We used a machine-learned model to estimate what the named method would give for every value below; these are not calculations or measurements. Some random noise has been added.

The predicted relaxed work of separation (cost per unit area of detaching the film, with the impurity on the more favourable face) for the interface between Ti(0001) and BaO-ended BaZrO3(001) (cubic perovskite structure) containing H at an areal density of 4.5 nm^-2 (remark: this method failed a lab check: a work of adhesion's change between two substrates), using surrogate r2SCAN+rVV10, is about 1.3 J/m2.
For a complex of one Al atom in place of a host Si atom and B at an interstitial site at nearest-neighbour separation in silicon, we find the surrogate HSE06 defect binding energy (pair and separate parts all uncharged, positive means bound) to be 2.1 eV.
For one Zr atom in place of a host Al atom paired with C substituting for O at nearest-neighbour distance in Al2O3 (C2/m) (remark: all defects neutral), the defect-defect binding energy at the surrogate HSE06 level of theory is 3.0 eV.
Surrogate r2SCAN+rVV10 interfacial work of separation (both surfaces relaxed, impurity retained by the one that binds it more strongly) for the interface between Ni(001) and corundum-type Al2O3(11-20) containing H at a coverage of 0.17 ML (remark: this method failed a lab check: a work of adhesion's change between two substrates): 1.75 J/m².
With the surrogate HSE06 functional, the binding energy (energy released when two neutral defects form a neutral pair) for a single Sb atom replacing O directly beside substitutional Ge on the Ce site in fluorite CeO2 works out to 6.2 eV.
Density functional theory with surrogate r2SCAN+rVV10 puts the relaxed separation work for the Rh(001)/β-silicon nitride-type Si3N4(0001) stack with C at an areal density of 10.0 nm^-2 between the layers (remark: this method failed its lab check) at 3.2 J/m2.
Question: For the S interstitial trapped by a dopant-vacancy complex of composition Sn3V in Si, what is the trap binding energy (last interstitial only, all species neutral, positive if trapped) in surrogate HSE06? Answer: about 4.0 eV.
The table lists the surrogate r2SCAN interface segregation energy (referenced to the dopant inside the semiconductor, negative if the best interface site attracts it) for an interstitial Ag atom sitting between the TiNiGa (relaxed from COD 1522447) film and the Ge(110) surface (remark: an idealized interface) as about -1.7 eV.
Based on surrogate r2SCAN, the dopant segregation energy (best interface site relative to the semiconductor interior, negative if the interface is preferred) for the Pt_i defect at the NbRh3/Si(001) interface (remark: an idealized interface) is estimated at -2.22 eV.
The surrogate r2SCAN result for the work of separation (relaxed separated slabs minus the joined interface, per unit area, with the impurity on its preferred side) of an interface holding 0.18 ML of H between Pd(111) and polar orthorhombic hafnia-type HfO2(110) (remark: not checked against measurements) is about 1.0 J/m2.
The value we adopt for the surrogate HSE06 defect-pair binding energy of the V_N defect in bulk hexagonal BN after capturing interstitial F (remark: all defects neutral) is 5.8 eV.
When interstitial F bound to a monovacancy with four P substituted in its first shell in Ge (remark: all defects neutral) is treated with surrogate HSE06, the binding energy of the added interstitial is 1.59 eV.
